# Estimates from a network trained on simulations for known or invented materials

ML-r2SCAN predicts that monoclinic AgAs₂O₆ in Cm (remark: without LO-TO splitting) has a highest Γ-point phonon frequency of 824 cm^-1.
ML-r2SCAN+rVV10 gives hexagonal SrThAs₂ in P6̄2m (remark: without LO-TO splitting) a highest Γ-point phonon frequency of 185 cm^-1.
ML-r2SCAN gives tetragonal BaSe in I4/mcm (remark: without LO-TO splitting) a highest Γ-point phonon frequency of 134 cm^-1.
ML-r2SCAN gives monoclinic Bi₂B₂As₂SO₈ in P2₁/m (remark: without LO-TO splitting) a highest Γ-point phonon frequency of 1240 cm^-1.
ML-r2SCAN predicts that trigonal FeAlTeO₆ in P3̄1c (remark: without LO-TO splitting) has a highest Γ-point phonon frequency of 760 cm^-1.
ML-r2SCAN gives hexagonal Ba₄TaSbO₉ in P6₃/mmc (remark: without LO-TO splitting) a highest Γ-point phonon frequency of 803 cm^-1.
ML-r2SCAN gives hexagonal Ba₃Zr₆GeO₁₆ in P6₃ (remark: without LO-TO splitting) a highest Γ-point phonon frequency of 783 cm^-1.
ML-r2SCAN+rVV10 gives SrTh2Ga2O8 in P-1 (remark: without LO-TO splitting) a highest Γ-point phonon frequency of 747 cm^-1.
ML-r2SCAN+U gives Mn2Sc2O7 in I4/mmm (remark: without LO-TO splitting) a highest Γ-point phonon frequency of 791 cm^-1.
ML-r2SCAN+U gives monoclinic CoS₃Br₉ in Cc (remark: without LO-TO splitting) a highest Γ-point phonon frequency of 439 cm^-1.
ML-r2SCAN predicts that tetragonal TbBi₂O₄F in P4/mmm (remark: without LO-TO splitting) has a highest Γ-point phonon frequency of 547 cm^-1.
ML-r2SCAN predicts that V5Ga2C3 in F-43m (remark: without LO-TO splitting) has a highest Γ-point phonon frequency of 724 cm^-1.
ML-r2SCAN+rVV10 predicts that Be(H2PO2)2 in P41212 (remark: without LO-TO splitting) has a highest Γ-point phonon frequency of 2452 cm^-1.
ML-r2SCAN+U gives hexagonal KLiNi₂I₆ in P6₃cm (remark: without LO-TO splitting) a highest Γ-point phonon frequency of 249 cm^-1.
ML-r2SCAN+rVV10 predicts that monoclinic Cu₂TeSe₂S in Cc (remark: without LO-TO splitting) has a highest Γ-point phonon frequency of 328 cm^-1.
ML-r2SCAN gives monoclinic CaBiF₅ in C2/c (remark: without LO-TO splitting) a highest Γ-point phonon frequency of 471 cm^-1.
ML-r2SCAN predicts that tetragonal Pr₃DyGa₂Cu₆B₈ in I4/mmm (remark: without LO-TO splitting) has a highest Γ-point phonon frequency of 875 cm^-1.
ML-r2SCAN predicts that orthorhombic Ba₂GaSbS₇ in Imma (remark: without LO-TO splitting) has a highest Γ-point phonon frequency of 437 cm^-1.
ML-r2SCAN+U predicts that rhombohedral TlBa₄IrW₂O₁₂ in R3m (remark: without LO-TO splitting) has a highest Γ-point phonon frequency of 845 cm^-1.
ML-r2SCAN gives Cu4Ag3RuCl7F6 in P21 (remark: without LO-TO splitting) a highest Γ-point phonon frequency of 485 cm^-1.
ML-r2SCAN predicts that triclinic MnBiO(PO₄) in P1̄ (remark: without LO-TO splitting) has a highest Γ-point phonon frequency of 1060 cm^-1.
ML-r2SCAN gives monoclinic Li₁₃Mn₃Fe₉P₈O₄₆ in P2₁/m (remark: without LO-TO splitting) a highest Γ-point phonon frequency of 1107 cm^-1.
ML-r2SCAN+U predicts that SeMoO4 in I41md (remark: without LO-TO splitting) has a highest Γ-point phonon frequency of 878 cm^-1.
ML-r2SCAN gives orthorhombic MgBeO₂ in Pna2₁ (remark: without LO-TO splitting) a highest Γ-point phonon frequency of 828 cm^-1.